Surrogate-model predictions

P6/mmm La10Si8O3(10-10) on P63/mmc Dy(10-10) by estimated r2SCAN+rVV10 => work of separation 1.92 J/m^2